Surrogate-model predictions

Crystal  Space group  Case  Method  Remark  Result
alpha-alumina  R-3c  Be_Al-Li_Al associate  ML-hybrid DFT (HSE06)  shallow levels aren't counted  (2+/1+) defect level above the top of the valence band 0.36 eV
zinc telluride  F-43m  Liᵢ-Mnᵢ associate  ML-hybrid DFT (HSE06)  shallow levels aren't counted  (2+/1+) defect level above the top of the valence band 1.2 eV
α-quartz GeO2  P3121  Ga on O's site next to Mg on Ge's site  ML-estimated hybrid DFT (HSE06)  shallow levels aren't counted  (3+/2+) defect level above the top of the valence band 1.71 eV
disilicon dinitride oxide  Cmc2₁  As_O-Sn_Si associate  ML-hybrid DFT (HSE06)  shallow levels aren't counted  (1−/2−) defect level above the top of the valence band 5.97 eV
cubic yttrium oxide  Ia-3  Si_O-Sn_Y associate  surrogate hybrid DFT (HSE06)  shallow levels aren't counted  (1−/3−) defect level above the top of the valence band 4.81 eV
B4 zinc oxide  -  Cl_O-Coᵢ associate  ML-hybrid DFT (HSE06)  shallow levels aren't counted  (3+/2+) defect level above the top of the valence band 0.7 eV
diamond cubic silicon  -  Pd_Si-Niᵢ associate  surrogate hybrid DFT (HSE06)  shallow levels aren't counted  acceptor ionization energy (0/1−) 0.83 eV
c-indium oxide  -  Ba_In-Sc_In associate  estimated hybrid DFT (HSE06)  shallow levels aren't counted  (1+/0) defect level above the top of the valence band 0.59 eV
zircon-type hafnium silicate  -  Sn_Hf-Va_O associate  surrogate hybrid DFT (HSE06)  shallow levels aren't counted  acceptor ionization energy (0/1−) 5.21 eV
4H-silicon carbide  P6₃mc  Au_C-Va_C associate  ML-predicted hybrid DFT (HSE06)  shallow levels aren't counted  acceptor ionization energy (0/1−) 1.91 eV
monoclinic zirconia  P2₁/c  Si_Zr-W_Zr associate  estimated hybrid DFT (HSE06)  shallow levels aren't counted  (2+/1+) defect level above the top of the valence band 3.24 eV
w-aluminum nitride  -  Mn_Al-Nᵢ associate  ML-predicted hybrid DFT (HSE06)  shallow levels aren't counted  (2−/4−) defect level above the top of the valence band 5.47 eV
hexagonal lanthanum oxide  P-3m1  C_La-Ca_La associate  surrogate hybrid DFT (HSE06)  shallow levels aren't counted  (3+/2+) defect level above the top of the valence band 0.45 eV
wurtzite gallium nitride  P6₃mc  C_N-Crᵢ associate  surrogate hybrid DFT (HSE06)  shallow levels aren't counted  (1+/0) defect level above the top of the valence band 2.44 eV
cubic BAs  F-43m  O on As's site next to a vacancy of B  ML-estimated hybrid DFT (HSE06)  shallow levels aren't counted  (1+/0) defect level above the top of the valence band 0.03 eV
ceria (CeO₂)  Fm-3m  Ga_Ce-Mo_Ce associate  ML-estimated hybrid DFT (HSE06)  shallow levels aren't counted  (2−/3−) defect level above the top of the valence band 3.44 eV